Neural-network predictions (not simulated directly).

ML-DFT-HSE06 gives CsNa₃Cr₂N₈ in C2/c, no. 15 a high-frequency dielectric constant of 5.00.

ML-DFT-r2SCAN gives a KTl₂F₃(1 0 3) slab in Immm, no. 71 a specific surface energy of 0.15 J m-2.